A fitted model's guesses for possibly hypothetical materials.

Within an ML model of the study of adsorption in HSE06 (starting from r2SCAN's structures), a (112) slab of orthorhombic Mg<sub>5</sub>Ga<sub>3</sub> (Fmmm, No. 69) is found to have a ΔE_H* (HSE06) of -0.20 eV.